Rough figures, taken from calculations and perturbed at random

Compound	Space group	System	Theory	Remark	Result
monoclinic hafnium oxide	P21/c, #14	Ta-on-Hf substitution (TaHf)	approximate HSE06 hybrid DFT	-	acceptor level (0/-) above Ev 5.09 eV
beta-Ga2O3	C2/m	Sn on Ga's site next to interstitial O	approximate HSE06 hybrid DFT	Sn_Ga–O_i(+1) is lower with its parts further apart	double donor level (2+/+) above Ev 1.35 eV
h-BN	P63/mmc	Mg on B's site next to Si on B's site	approximate HSE06 hybrid DFT	-	double donor level (2+/+) above Ev 0.08 eV
sinoite (disilicon dinitride oxide)	-	F-on-O substitution complexed with an O-on-N antisite defect (FO–ON)	approximate HSE06 hybrid DFT	-	transition level (2+/0) above Ev 2.79 eV
cubic calcium fluoride	-	calcium–fluorine divacancy (VCa–VF)	approximate HSE06 hybrid DFT	the host may rearrange around v_Ca–v_F(+2); a lower state of v_Ca–v_F(+2) may be missing; the host may rearrange around v_Ca–v_F(+1)	double donor level (2+/+) above Ev 0.36 eV
HfZrO4	Pc	Si on Hf's site next to W on Hf's site, an ordered alloy	approximate HSE06 hybrid DFT	-	donor level (+/0) above Ev 3.65 eV
diamond cubic silicon	-	substitutional Pt impurity complexed with interstitial Li (Pt_Si–Li_i)	approximate HSE06 hybrid DFT	-	donor level (+/0) above Ev 0.45 eV